Q: What does ML-r2SCAN with HSE06 band edges give for Te on Sb's site in NbRuSb (F-43m) (in the growth that favours it most) (remark: further charges may be stable)?
A: The formation energy at the VBM for charge state 0 is 0.43 eV.

Q: What does ML-r²SCAN give for Ca2Rh6As5 (I4/mmm)?
A: The RMS Fermi velocity is 3.94 ×10⁵ m/s.

Task: estimate the ML-r²SCAN result for BaPdAgIn (R3m).
Answer: intensity reflection coefficient at 450 nm 39.5 %

Task: estimate the ML-r²SCAN result for HCa2Be2 (Cmmm).
Answer: Young's modulus (Y) 50 GPa

Q: What does ML-r²SCAN give for SrTa3B2Ir2N5 (I4/mmm)?
A: The average interband ε₂ between 800 and 2500 nm is 11.5.

Task: estimate the ML-r2SCAN+rVV10 result for BaSb5 (Cmmm).
Answer: absorption cross section per unit volume of a small sphere in water from 700 to 1350 nm 2.85 μm²/μm³

Task: estimate the ML-r2SCAN+rVV10 result for the (010) surface of B8Te9Se3 (P1) (from the bulk band edges).
Answer: electron affinity χ 3.79 eV

Task: estimate the ML-r2SCAN+U result for Ag2MnRuF8 (P2/m).
Answer: phonon free energy Fph(100 K) 39.3 meV per atom

Q: What does ML-r²SCAN give for CaSrNiSi3 (Fmmm)?
A: The width of the hyperbolic region is 0.000 eV.

Task: estimate the ML-r²SCAN result for Zr3Se (I-4).
Answer: minimum plasma energy ħω_p 1.37 eV

Q: What does ML-r2SCAN+rVV10 give for Ti3In2Ga4Se9 (P6_3/mmc)?
A: The D_calc is 5.30 g/cm^3.

Q: What does ML-r2SCAN+rVV10 give for a Ta2Se3(10-1) (P2_1/m)/ZnAl2O4(110) (Fd-3m) junction?
A: The dipole-induced potential shift at the interface is 0.03 eV.

Q: What does ML-r2SCAN shifted to the HSE06 gap give for Au3SbO3 (R3c)?
A: The n(E ⊥ c) at 589 nm is 3.08.

Q: What does ML-r2SCAN+rVV10 shifted to the HSE06 gap give for C16F32Fe3N6O16S2 (P-1)?
A: The estimated absorption onset relative to the band gap is 0.070 eV.

Task: estimate the ML-r²SCAN result for GeNb2O6 (Cc) (absolute temperature 300 K).
Answer: coherence contribution to lattice thermal conductivity in percent 11.9

Q: What does ML-r2SCAN shifted to the HSE06 gap give for Na4HfCr4SnTe12 (Cc)?
A: The static index of refraction (electronic only) is 3.32.